# Properties predicted by machine learning for real and hypothetical materials (not first-principles results)

compound; method; remark; electron barrier from the first layer into the second [eV]
Zn0.75Cd0.25S0.0625Te0.9375/In0.5625Ga0.4375As on ZnTe(001); ML-HSE06 + SOC; this method failed a lab check; -1.2